Estimated by a model fitted to DFT

According to ML-predicted HSE06, a Na–W defect pair (Na_i–W_Ga) in β-gallia has a binding energy (positive if they attract) (Fermi level at the conduction band's bottom) of 0.06 eV.
At the ML-predicted HSE06 level, a Mo–In defect pair (Mo_W–In_W) in 2H-tungsten disulphide shows a binding energy (positive if they attract) (between neutral defects) of -0.15 eV.
At the estimated HSE06 level, As on La's site next to Sr on La's site in hexagonal La2O3 (P-3m1) (remark: shallow levels aren't counted) shows a transition level above valence band (+2/+1) of 0.6 eV.
According to ML-HSE06, a Nb–C defect pair (Nb_Ge–C_Si) in zinc-blende SiGe (chemically ordered alloy) has a binding energy (positive if they attract) (between neutral defects) of 0.53 eV.
At the ML-HSE06 level, a Hf–Cu defect pair (Hf_Zn–Cu_Zn) in ZnO (zinc(II) oxide) (remark: shallow levels aren't counted) shows a transition level above valence band (+2/+1) of 1.87 eV.
At the estimated HSE06 level, a W–Al defect pair (W_Hf–Al_Hf) in HfZrO4 (HZO) (Pc) (chemically ordered alloy) shows a binding energy (positive if they attract) (Al_Hf(0) + W_Hf(+2) → Al_Hf–W_Hf(+2)) of 0.36 eV.
According to ML-HSE06, a Te–N defect pair (Te_O–N_O) in quartz (silicon dioxide) (P3221) (remark: shallow levels aren't counted) has a transition level above valence band (0/-1) of 4.11 eV.
At the ML-estimated r²SCAN level, migration of the Ru_Si–Va_Si pair in fluorite-type cobalt disilicide shows a migration barrier of 2.02 eV.